Estimated by a model fitted to DFT

[surrogate HSE06] Y2O3 (Ia-3), P migration by the vacancy mechanism, bixbyite, on O's site, paired with a vacancy of O, charge +1: migration enthalpy = 1.77 eV
[ML-HSE06] monoclinic Ga2O3, Mo_Ga-Sr_Ga pair: pair binding energy at total charge +1 = 0.86 eV
[ML-HSE06] diamond, O_C substitutional defect paired with a single Li interstitial at nearest-neighbour distance: binding energy of the 0 complex = 4.07 eV
[ML-HSE06] monoclinic HfO2, Nb on Hf's site next to interstitial Mn: binding energy (positive if they attract) (Nb_Hf(+1) + Mn_i(0) → Nb_Hf–Mn_i(+1)) = 0.34 eV
[surrogate HSE06] wurtzite AlN, C on N's site next to interstitial Cr (remark: shallow levels aren't counted): transition level above valence band (+1/0) = 2.98 eV
[ML-predicted HSE06] cubic InP (F-43m), first-neighbour pair formed by an extra Cu atom between lattice sites and Cu at an interstitial site: binding energy with the Fermi level at the valence band's top = -0.17 eV
[estimated HSE06] rhombohedral perovskite LaAlO3, Ca_La-Li_La pair: binding energy at E_F = the conduction band's bottom = -0.18 eV
[surrogate r2SCAN] YOF (R-3m), diffusing Ar interstitials [0], rhombohedral: long-range migration barrier = 1.33 eV
[ML-predicted HSE06] α-Al2O3, Ta on Al's site next to a vacancy of Al (remark: shallow levels aren't counted): transition level above valence band (-2/-3) = 7.16 eV
[ML-estimated HSE06] hexagonal La2O3, nearest-neighbour pair of C occupying one La site and a single C atom replacing O: binding energy (positive if they attract) (C_La(-5) + C_O(-2) → C_La–C_O(-7)) = 0.15 eV
[estimated HSE06] diamond-cubic Ge, Li_i-O_i complex: binding energy (attraction positive) for Li_i(+1) + O_i(0) → Li_i–O_i(+1) = 0.38 eV
[ML-estimated HSE06] InGaZnO4 (P2/m), diffusing Ta interstitials in the +2 charge state, ordered crystalline: hopping barrier for long-range diffusion = 1.21 eV
[ML-predicted HSE06] rutile TiO2, S on O's site next to interstitial Ti: binding energy with pair and constituents neutral = 0.27 eV
[ML-estimated HSE06] α-quartz SiO2, first-neighbour pair formed by Lu at a site normally held by Si and Sn at a site normally held by Si: complex binding energy with E_F at the conduction band's bottom = -1 eV
[surrogate r2SCAN] litharge-type SnO, interstitial Zr carrying total charge +2: diffusion barrier = 1.05 eV
[surrogate r2SCAN] Sc2O3 (Ia-3), Cu_Sc-V_Sc pair, q = -4, bixbyite: migration enthalpy = 2.18 eV